ML estimates for real and hypothetical materials.

Task: estimate the ML-DFT (r2SCAN) result for melt-quenched amorphous SiMgOxNy (Si:Mg = 61:39, O:N = 73:27) (remark: a learned potential made the glass).
Answer: static relative permittivity 7.7

Q: What does ML-DFT (r2SCAN) give for amorphous Hf93Y7 oxynitride with 50% N (remark: a learned potential made the glass)?
A: The static relative permittivity is 24.7.

Task: estimate the ML-DFT (r2SCAN) result for melt-quenched amorphous Hf0.39La0.35Al0.2Si0.06O1.725 (remark: a learned potential made the glass).
Answer: static relative permittivity 18.3

Task: estimate the ML-DFT (r2SCAN) result for melt-quenched amorphous Lu0.34Ca0.3B0.21Al0.15O1.35 (remark: a learned potential made the glass).
Answer: static relative permittivity 11.4

Task: estimate the ML-DFT (r2SCAN) result for amorphous Te53As24Zn15Ti8 oxide (remark: a learned potential made the glass).
Answer: static relative permittivity 17.2

Q: What does ML-DFT (r2SCAN) give for melt-quenched amorphous AlBPbOxNy (Al:B:Pb = 52:43:5, O:N = 55:45) (remark: a learned potential made the glass)?
A: The static relative permittivity is 8.3.

Q: What does ML-DFT (r2SCAN) give for melt-quenched amorphous SiYOxNy (Si:Y = 70:30, O:N = 22:78) (remark: a learned potential made the glass)?
A: The static relative permittivity is 12.4.

Q: What does ML-DFT (r2SCAN) give for melt-quenched amorphous Hf0.59Al0.28Si0.13O1.86 (remark: a learned potential made the glass)?
A: The static relative permittivity is 13.8.

Task: estimate the ML-DFT (r2SCAN) result for amorphous Ti87Sc13 oxynitride with 8% N (remark: a learned potential made the glass).
Answer: static relative permittivity 31.3

Q: What does ML-DFT (r2SCAN) give for melt-quenched amorphous In0.36Ti0.29S0.35 (remark: a learned potential made the glass)?
A: The static relative permittivity is 25.1.

Task: estimate the ML-DFT (r2SCAN) result for melt-quenched amorphous Sn0.4In0.27Ta0.22Zn0.11O1.865 (remark: a learned potential made the glass).
Answer: static relative permittivity 16.2

Q: What does ML-DFT (r2SCAN) give for melt-quenched amorphous Mg0.76Ba0.24O (remark: a learned potential made the glass)?
A: The static relative permittivity is 12.4.